Surrogate-model predictions

| formula | symmetry | system | method | remark | result |
|---|---|---|---|---|---|
| 4H-carborundum | - | carbon-site tin complexed with silicon-site germanium | surrogate HSE06 | shallow levels aren't counted | trap level Et − Ev (+1/+2) 0.27 eV |
| rhombohedral LaAlO3 | R-3c | Al on O's site next to Ge on Al's site | ML-HSE06 | shallow levels aren't counted | acceptor ionization energy (-1/0) 4.84 eV |
| tetragonal zirconium(IV) oxide | - | diffusion of interstitial beryllium, q=+2 | ML-predicted HSE06 | - | migration barrier 1.14 eV |
| gallium mononitride (GaN) | - | gallium-site titanium complexed with gallium-site tin | estimated HSE06 | shallow levels aren't counted | trap level Et − Ev (+1/+2) 2.39 eV |
| zinc-blende GaP | F-43m | interstitial Cl next to interstitial N | ML-estimated HSE06 | - | pair binding energy for (Cl_i–N_i) (q = -2) formed from Cl_i (q = -1) + N_i (q = -1) (positive if bound) 0.24 eV |
| rutile tin(IV) oxide | - | oxygen-site silicon complexed with oxygen-site chlorine | ML-predicted HSE06 | shallow levels aren't counted | trap level Et − Ev (0/+1) 2.18 eV |
| zinc-blende SiGe | F-43m | vacancy on the germanium sublattice complexed with germanium-site silver, alloy with ordered site occupancy | ML-estimated HSE06 | shallow levels aren't counted | trap depth Ec − Et (-2/-1) 0.3 eV |
| indium gallium zinc oxide (InGaZnO4) | P2/m | antisite zinc on the gallium sublattice complexed with gallium-site cadmium, alloy with ordered site occupancy | ML-estimated HSE06 | - | pair binding energy for EF at the CBM (positive if bound) -0.42 eV |
| elemental silicon (Si) | - | manganese at an interstitial site complexed with tin on a lattice site | estimated HSE06 | - | pair binding energy for EF at midgap (positive if bound) 0.17 eV |
| ceria (ceric oxide) | - | hydrogen at an interstitial site complexed with fluorine at an interstitial site | ML-predicted HSE06 | shallow levels aren't counted | trap level Et − Ev (0/+1) 0.76 eV |
| cadmium(II) telluride (CdTe) | - | diffusion of interstitial tungsten, q=0 | ML-r2SCAN | - | migration barrier 0.92 eV |
| HfSiO4 | I41/amd | Ar migration by the interstitial mechanism, zircon-type, charge 0 | surrogate r2SCAN | - | migration barrier 0.17 eV |